amorphous Ge32Sn46Se22 / ML-r2SCAN with HSE06's shift (remark: a learned potential made the glass; this method failed a lab check) / estimated Tauc gap: 0.27 eV
amorphous Sb₂₅In₆Te₆₉ / ML-r2SCAN with HSE06's shift (remark: a learned potential made the glass; this method failed a lab check) / estimated Tauc gap: 0.62 eV
amorphous 30.8Y₂O₃–46.2SiO₂–23.1K₂O (mol%) / ML-r2SCAN with HSE06's shift (remark: a learned potential made the glass; this method failed a lab check) / estimated Tauc gap: 5.58 eV
amorphous 49.3Y₂O₃–32.8TiO₂–17.9HfO₂ (mol%) / ML-r2SCAN with HSE06's shift (remark: a learned potential made the glass; this method failed a lab check) / estimated Tauc gap: 4.57 eV
amorphous Mo77Zn23 oxide / ML-r2SCAN with HSE06's shift (remark: a learned potential made the glass; this method failed a lab check) / estimated Tauc gap: 4.03 eV
amorphous 53.6SiO₂–43.3ZrO₂–3.1P₂O₅ (mol%) / ML-r2SCAN with HSE06's shift (remark: a learned potential made the glass; this method failed a lab check) / estimated Tauc gap: 5.71 eV
amorphous 51.2Ta₂O₅–27.2BaO–8.8La₂O₃–12.8SiO₂ (mol%) / ML-r2SCAN with HSE06's shift (remark: a learned potential made the glass; this method failed a lab check) / estimated Tauc gap: 4.91 eV
amorphous Zr₀.₆₇B₀.₃₃O₀.₉₉₅N₀.₅₆ / ML-r2SCAN with HSE06's shift (remark: a learned potential made the glass; this method failed a lab check) / estimated Tauc gap: 3.53 eV